| Crystal | Space group | Functional | −ε′/ε″ (633 nm) |
|---|---|---|---|
| La2Rh3Sn | P-3m1 | ML-r²SCAN | 0.01 |
| Zn3Ir7 | C2/m, no. 12 | ML-r²SCAN | 0.32 |
| HfNi2 | Fd-3m | ML-r²SCAN | 0.48 |
| Ni4Sb3Te2 | P-6m2, no. 187 | ML-r²SCAN | 0.36 |
| HoMnB | Pnma | ML-r²SCAN | 0.02 |
| Mn5Cu7AuS12 | F-43m, no. 216 | ML-r²SCAN+D4 | 0.01 |
| Ni4Ge3Se | Pmm2, no. 25 | ML-r²SCAN | 0.28 |
| Ca4Y8Al3In30Rh15 | P4/mmm, no. 123 | ML-r²SCAN | 0.11 |
| PtAu2Al6 | Immm, no. 71 | ML-r²SCAN | 4.40 |
| Mn3Zn | I4/mmm, no. 139 | ML-r²SCAN | 0.07 |
| Ti2Ta3Mo2 | C2/m, no. 12 | ML-r²SCAN | 0.13 |
| ScAg14Au | P4/mmm, no. 123 | ML-r²SCAN | 1.62 |